Q: What does ML-r2SCAN+rVV10 shifted to the HSE06 gap give for STe<sub>2</sub> (No. 4)?
A: The ideal PCE at 0.5 μm absorber thickness (direct transitions only) is 25.5 %.

Task: estimate the ML-r2SCAN shifted to the HSE06 gap + spin-orbit coupling result for Bi<sub>2</sub>MgO<sub>6</sub>Sn (No. 14).
Answer: ideal PCE at 0.5 μm absorber thickness (direct transitions only) 0.5 %

Q: What does ML-r2SCAN+rVV10 shifted to the HSE06 gap give for Fr2SiCl6 (Fm-3m)?
A: The ideal PCE at 0.5 μm absorber thickness (direct transitions only) is 0.0 %.

Task: estimate the ML-r2SCAN+U shifted to the HSE06 gap result for natrochalcite-type H<sub>3</sub>Mo<sub>2</sub>NaNi<sub>2</sub>O<sub>10</sub>.
Answer: ideal PCE at 0.5 μm absorber thickness (direct transitions only) 0.0 %